Estimates for ideal, clean interfaces

hexagonal AlB2(10-12)/cubic PdCu3(110) interface; ML-estimated r²SCAN+rVV10; work of separation: 3.38 J/m²
bcc Ta(111)/cubic FeCo(110) interface; ML-estimated r²SCAN+rVV10; work of separation: 4.34 J/m²
hexagonal TaB2(0001)/cubic LaAlO3(110) interface; ML-estimated r²SCAN+rVV10 (remark: this method failed a lab check: work of separation); work of separation: 2.19 J/m²
α-BiTaO4(010)/rhombohedral LiCoO2(0001) interface; ML-estimated r²SCAN+rVV10; work of separation: 1.55 J/m²
hexagonal Ni3N(11-21)/fcc Co(110) interface; ML-estimated r²SCAN+rVV10; work of separation: 3.87 J/m²
P4/mmm MnIr(110) on C2/m Zn2V2O7(111); ML-estimated r²SCAN+rVV10 (remark: this method failed a lab check: work of separation); work of separation: 2.07 J/m²
Fm-3m Rh(110) on Fm-3m CaTe(100); ML-estimated r²SCAN+rVV10 (remark: this method failed a lab check: work of separation); work of separation: 1.74 J/m²
hexagonal ZrNi3(10-10)/cubic GaAs(110) interface; ML-estimated r²SCAN+rVV10 (remark: this method failed a lab check: work of separation); work of separation: 2.51 J/m²
Fm-3m HfB12(111) on P4/mmm CoPt(101); ML-estimated r²SCAN+rVV10; work of separation: 4.95 J/m²
hexagonal WC(10-10)/trigonal CaMg2Sb2(10-11) interface; ML-estimated r²SCAN+rVV10 (remark: this method failed a lab check: work of separation); work of separation: 1.23 J/m²
I-4 Zr3Te(110) on Fm-3m MgSe(100); ML-estimated r²SCAN+rVV10 (remark: this method failed a lab check: work of separation); work of separation: 1.73 J/m²
Pm-3m LaPd3(100) on P42/mnm TaO2(100); ML-estimated r²SCAN+rVV10; work of separation: 1.43 J/m²
trigonal MgI2(0001)/α-Mg3Sb2(10-11) interface; ML-estimated r²SCAN+rVV10; work of separation: 0.21 J/m²
rock-salt PaN(111)/tetragonal GeO2(101) interface; ML-estimated r²SCAN+rVV10 (remark: this method failed a lab check: work of separation); work of separation: 7.09 J/m²
tetragonal Zr9S2(101)/rhombohedral Sr2NBr(10-14) interface; ML-estimated r²SCAN+rVV10 (remark: this method failed a lab check: work of separation); work of separation: 1.49 J/m²
Fm-3m NdSe(100) on P-3m1 MgAl2C2(0001); ML-estimated r²SCAN+rVV10 (remark: this method failed a lab check: work of separation); work of separation: 1.01 J/m²